{"compound": "Al0.5In0.5As/In0.4375Al0.0625Ga0.5P interface, (001) orientation, at the in-plane lattice constant of Si0.25Ge0.75", "method": "ML-HSE06 with spin–orbit coupling", "remark": "this method failed a lab check", "electron barrier from the first layer into the second [eV]": 0.1}
{"compound": "ZnTe/Mg0.5625Zn0.4375Te interface, (001) orientation, at the in-plane lattice constant of GaSb", "method": "ML-HSE06 with spin–orbit coupling", "remark": "this method failed a lab check", "electron barrier from the first layer into the second [eV]": 0.1}